# Machine-learning estimates for known or invented materials (not simulated directly)

γ′-Cu3Al(100) on cubic hafnium nitride (100) | ML-r2SCAN+rVV10 | contact potential: 2.77 eV
cubic nickel monoaluminide (110) on tetragonal Mo5Ge3(101) | ML-r2SCAN+rVV10 | contact potential: 0.45 eV
tetragonal pentavanadium trisilicide (100) on orthorhombic LaRh(001), lattice match 3 | ML-r2SCAN+rVV10 | contact potential: 0.59 eV
L21 Co2FeAl(110) on hexagonal tantalum diboride (10-11) | ML-r2SCAN+rVV10 | contact potential: 0.32 eV
tetragonal tin(110) on hexagonal ruthenium(10-11), lattice match 3 | ML-r2SCAN+rVV10 | contact potential: -0.51 eV
cubic YPt3(100) on orthorhombic palladium monogermanide (111) | ML-r2SCAN+rVV10 | contact potential: 0.55 eV
tetragonal dizirconium silicide (001) on perovskite Ti3AlC(100) | ML-r2SCAN+rVV10 | contact potential: -0.11 eV
Fm-3m HfC(100) on Pm-3m TmMg(100) | ML-r2SCAN+rVV10 | contact potential: 1.07 eV
cubic HoTl(111) on tetragonal Cr5B3(001) | ML-r2SCAN+rVV10 | contact potential: -1.41 eV
trigonal hafnium ditelluride (0001) on A15 Nb3Au(110) | ML-r2SCAN+rVV10 | contact potential: 0.72 eV
Fm-3m Pt(111) on R-3m Bi(0001), fit 2 | ML-r2SCAN+rVV10 | contact potential: 1.71 eV
hexagonal tungsten carbide (11-20) on A15 Nb3Au(100) | ML-r2SCAN+rVV10 | contact potential: 0.59 eV
fcc platinum(100) on hexagonal hafnium diboride (11-20) | ML-r2SCAN+rVV10 | contact potential: 1.41 eV
hexagonal niobium disilicide (0001) on rhombohedral antimony(0001) | ML-r2SCAN+rVV10 | contact potential: -0.11 eV
tetragonal tin(100) on hexagonal PtSb(10-11), lattice match 3 | ML-r2SCAN+rVV10 | contact potential: -0.82 eV
tetragonal dicobalt boride (101) on tetragonal dicobalt boride (110), lattice match 4 | ML-r2SCAN+rVV10 | contact potential: -0.27 eV
cubic vanadium nitride (100) on monoclinic molybdenum dioxide (100) | ML-r2SCAN+rVV10 | contact potential: -0.51 eV
I4/mmm SrGa4(112) on Pm-3m ScPd3(100) | ML-r2SCAN+rVV10 | contact potential: -0.86 eV
cubic TiRu(100) on hexagonal PtSn(10-10) | ML-r2SCAN+rVV10 | contact potential: -0.49 eV
A15 Nb3Te(110) on cubic titanium nitride (100) | ML-r2SCAN+rVV10 | contact potential: 0.74 eV
P-6m2 MoP(10-10) on P63/mmc Ru(0001) | ML-r2SCAN+rVV10 | contact potential: 0.30 eV
orthorhombic V2B3(010) on hexagonal ruthenium(0001), lattice match 2 | ML-r2SCAN+rVV10 | contact potential: -0.96 eV
cubic tantalum carbide (100) on B27-TiB(001), lattice match 3 | ML-r2SCAN+rVV10 | contact potential: -0.12 eV
cubic SrPd2(111) on rutile ruthenium dioxide (100) | ML-r2SCAN+rVV10 | contact potential: -3.09 eV